crystal	space group	case	functional	result
RhGa<sub>3</sub>Y<sub>2</sub>Sr<sub>3</sub>S<sub>6</sub>O<sub>6</sub>	P-42m	temperature: 300 K	ML-r2SCAN	isotopically pure lattice thermal conductivity 2.83 W/(m K)
Mo<sub>3</sub>Ag<sub>2</sub>Rb<sub>3</sub>CsS<sub>12</sub>	I-4	-	ML-r2SCAN	mean lattice thermal conductivity with one isotope of each element at 300 K by the Boltzmann equation in r2SCAN 0.35 W/(m K)